Surrogate-model predictions

At the estimated r2SCAN+rVV10 level, CoSn2(100) deposited on SrMg2Sb2(0001) (remark: this method failed a lab check: work of separation) shows a work of separation of 0.92 J/m².
According to estimated r2SCAN+rVV10, LaCd(111) deposited on Ta(110) has a work of separation of 2.47 J/m².
At the estimated r2SCAN+rVV10 level, SrO-terminated SrTiO3(001) covered by In(101) (remark: this method failed a lab check: a work of adhesion's change between two substrates) shows a work of separation of 0.62 J/m².
At the estimated r2SCAN+rVV10 level, La2TiO5(001) deposited on CeO2(110) shows a work of separation of 2.24 J/m².
According to estimated r2SCAN+rVV10, LiTaO3(11−20) covered by CoAl(110) (remark: this method failed a lab check: a work of adhesion's change between two substrates) has a work of separation of 1.39 J/m².
At the estimated r2SCAN+rVV10 level, WB2(0001) deposited on LaOF(101) (remark: this method failed a lab check: work of separation) shows a work of separation of 1.46 J/m².
At the estimated r2SCAN+rVV10 level, Cu(111) deposited on CaBr2(010) (remark: this method failed a lab check: work of separation) shows a work of separation of 0.48 J/m².
According to estimated r2SCAN+rVV10, Tm(0001) deposited on Sm2O2S(0001) (remark: this method failed a lab check: work of separation) has a work of separation of 2.72 J/m².
At the estimated r2SCAN+rVV10 level, V3B2(201) deposited on SrTl(110) shows a work of separation of 2.3 J/m².
At the estimated r2SCAN+rVV10 level, V2GaC(0001) deposited on ScAl3(100) shows a work of separation of 4.25 J/m².
At the estimated r2SCAN+rVV10 level, Be(0001) deposited on TaB2(10-12) shows a work of separation of 3.14 J/m².
At the estimated r2SCAN+rVV10 level, Ir3Si(001) deposited on ZrN(100) shows a work of separation of 3.69 J/m².
According to estimated r2SCAN+rVV10, LiPd(10-11) deposited on TaS2(0001) has a work of separation of 1.94 J/m².
According to estimated r2SCAN+rVV10, Cu3Ge(100) deposited on HfMo2(110) has a work of separation of 3.9 J/m².
At the estimated r2SCAN+rVV10 level, VP(10-10) deposited on ZrSiO4(110) (remark: this method failed a lab check: work of separation) shows a work of separation of 0.41 J/m².
According to estimated r2SCAN+rVV10, Mg(0001) deposited on Pt2Si(101) has a work of separation of 2.59 J/m².
At the estimated r2SCAN+rVV10 level, La10Si8O3(10-10) deposited on Ta2GaC(0001) shows a work of separation of 3.13 J/m².
According to estimated r2SCAN+rVV10, P6/mmm YSi2(11-20) on Cmc21 MoP2(010) has a work of separation of 1.13 J/m².
According to estimated r2SCAN+rVV10, P63/mmc V2GaC(0001) on R3m CsGeI3(11-20) (remark: this method failed a lab check: work of separation) has a work of separation of 1.97 J/m².
According to estimated r2SCAN+rVV10, TaS2(0001) deposited on Ga3PO7(11-20) (remark: this method failed a lab check: work of separation) has a work of separation of 0.59 J/m².
According to estimated r2SCAN+rVV10, PdTe(0001) deposited on ThNi2(10-10) has a work of separation of 3.6 J/m².
According to estimated r2SCAN+rVV10, InP(100) deposited on KYS2(10-14) has a work of separation of 0.79 J/m².
According to estimated r2SCAN+rVV10, ScSi(111) deposited on YZn(100) has a work of separation of 2.24 J/m².
According to estimated r2SCAN+rVV10, YPt3(100) deposited on Pb2ZrTiO6(110) [perovskite (100)] (remark: this method failed a lab check: work of separation) has a work of separation of 2.64 J/m².